Surrogate-model predictions

{"compound": "CoSi2 (111)/Fe4N (110) junction", "method": "ML-r2SCAN+rVV10", "work per unit area to separate the interface into two free surfaces [J m-2]": 3.9}
{"compound": "Ti2GaN (0001)/Mn5Ge3 (10-10) junction", "method": "ML-r2SCAN+rVV10", "work per unit area to separate the interface into two free surfaces [J m-2]": 4}
{"compound": "CuS (0001)/ScAl3 (111) junction", "method": "ML-r2SCAN+rVV10", "work per unit area to separate the interface into two free surfaces [J m-2]": 1.9}
{"compound": "ZrB12 (110)/CrO2 (100) junction", "method": "ML-r2SCAN+rVV10", "work per unit area to separate the interface into two free surfaces [J m-2]": 3.1}